Rough figures, taken from calculations and perturbed at random

Within approximate HSE06, Cd on the In sublattice next to the Cd-on-In substitution in zinc-blende InP (remark: the host may rearrange around Cd_In–Cd_In(+1)) is found to have a +1/-1 thermodynamic level below the CBM of 1.51 eV.

Within approximate HSE06, a single As atom replacing Ga and Si at a site normally held by Ga side by side in zinc-blende GaAs is found to have a E_C − ε(+3/+2) of 0.56 eV.